Surrogate-model predictions

According to estimated DFT-HSE06, a C substitutional on O paired with an In substitutional on Hf (CO–InHf) in ferroelectric orthorhombic HfO2 (remark: shallow levels aren't counted) has a transition level above valence band (+3/+1) of 3.11 eV. According to ML-estimated DFT-HSE06, a Ba substitutional on Al paired with a Cl interstitial (Ba_Al–Cl_i) in aluminum nitride AlN has a binding energy (positive if they attract) (Ba_Al(-1) + Cl_i(-1) → Ba_Al–Cl_i(-2)) of 0.22 eV. At the surrogate DFT-HSE06 level, a Cu interstitial paired with a Mn interstitial (Cu_i–Mn_i) in Si shows a binding energy (positive if they attract) (Fermi level at the conduction band's bottom) of 0.87 eV. At the ML-DFT-HSE06 level, Bi on Si's site next to N on C's site in 4H-SiC (P63mc) shows a binding energy (positive if they attract) (Bi_Si(-1) + N_C(+1) → Bi_Si–N_C(0)) of 1.36 eV. At the ML-predicted DFT-HSE06 level, interstitial Mn diffusion in ordered ferroelectric Hf0.5Zr0.5O2 (Pc) (singly positive) shows a migration barrier of 2.13 eV. According to ML-DFT-HSE06, Si on N's site next to Sr on Si's site in beta-Si3N4 (P63/m) has a binding energy (positive if they attract) (Si_N(+1) + Sr_Si(+1) → Si_N–Sr_Si(+2)) of 4.68 eV. According to ML-predicted DFT-HSE06, As on O's site next to Mg on Zr's site in monoclinic ZrO2 (P21/c) has a binding energy (positive if they attract) (As_O(+5) + Mg_Zr(-2) → As_O–Mg_Zr(+3)) of 3.88 eV. According to ML-DFT-HSE06, a Fe substitutional on Al paired with a vanadium interstitial in α-Al2O3 (remark: shallow levels aren't counted) has a transition level below conduction band (+1/0) of 3.7 eV.